At the ML-r2SCAN meta-GGA level, cubic Pa3Al (space group Pm-3m) shows an estimated band gap of 0.0 eV. According to ML-r2SCAN meta-GGA, trigonal K2BaGeO5 (space group P-3) has an estimated band gap of 3.4 eV. At the ML-r2SCAN meta-GGA level, tetragonal Y2BeO4 (space group I4/mmm) shows an estimated band gap of 2.6 eV. At the ML-r2SCAN meta-GGA level, trigonal Mg5Sn2Se3I8 (space group P-3m1) shows an estimated band gap of 1.1 eV.